# Approximate values from a learned model for real and hypothetical materials (not first-principles results)

Formula & Space group & Theory & Predicted band gap [eV] \\
\hline
RuTa$_{3}$Zr$_{2}$ & R$\bar{3}$m & ML-r2SCAN meta-GGA & 0.00 \\
C8H7NiN3OSe2 & P-1 & ML-r²SCAN+rVV10 & 1.33 \\
Pt$_{2}$Pd$_{4}$Y$_{2}$B & C2/m & ML-r2SCAN meta-GGA & 0.00 \\
W$_{9}$La$_{2}$Zn & P4/mmm & ML-r2SCAN meta-GGA & 0.00 \\
Ag$_{8}$AuB$_{7}$C$_{32}$P$_{32}$ & Cm & ML-r2SCAN meta-GGA & 0.73 \\
Sn$_{2}$Ca$_{4}$N & P4/mmm & ML-DFT (PBEsol) & 0.00 \\
Ca$_{4}$SnGe$_{7}$Ir$_{2}$Pd$_{15}$ & Pnma & ML-r2SCAN meta-GGA & 0.00 \\
MgH$_{6}$Pb & P$\bar{1}$ & ML-r²SCAN+U+rVV10 & 2.34 \\
Au$_{8}$PtIr$_{6}$Ru$_{9}$ & P$\bar{6}$2m & ML-r2SCAN meta-GGA & 0.00 \\
UV3S6 & P6322, #182 & ML-r2SCAN meta-GGA & 0.19 \\
Hf12Zr3InPd2 & P-1 & ML-r2SCAN meta-GGA & 0.00 \\
GeGa$_{2}$S$_{4}$ & P4/nnc & ML-r²SCAN+rVV10 & 2.12 \\
BTeLa & F$\bar{4}$3m & ML-r2SCAN meta-GGA & 0.05 \\
Ce2ZrIn12Ni6Au8 & R-3m & ML-r2SCAN meta-GGA & 0.00 \\
Ca$_{2}$Zn$_{3}$P$_{2}$O$_{14}$Te$_{2}$ & Cm & ML-r²SCANh & 4.90 \\
Hf$_{12}$B$_{16}$NO$_{3}$ & P6$_{3}$/mmc & ML-r2SCAN meta-GGA & 0.00 \\
InSbO3 & C2/c & ML-r²SCANh & 3.57 \\
Rb2WSi3O9 & P-1 & ML-r²SCAN+U & 2.10 \\
Ir$_{4}$Sc$_{5}$ & Cmce & ML-r2SCAN meta-GGA & 0.00 \\
MnZrHfSiGeO$_{9}$ & Cm & ML-r²SCAN+U+rVV10 & 3.13 \\
Li7HfTaNiSn2 & P-6m2 & ML-r2SCAN meta-GGA & 0.00 \\
K2RaCaBi2Te2O12 & P2 & ML-r2SCAN meta-GGA & 2.07 \\
Y4AgGa3 & P63/mmc & ML-r2SCAN meta-GGA & 0.00 \\
AlCr$_{5}$Nb$_{6}$ & Immm & ML-r2SCAN meta-GGA & 0.00 \\